# Machine-learning estimates for possibly hypothetical materials

tetragonal MgAuIn6 (P4/mmm, No. 123)
functional: ML-DFT (r2SCAN)
interband ε_2 at 0.75 eV: 103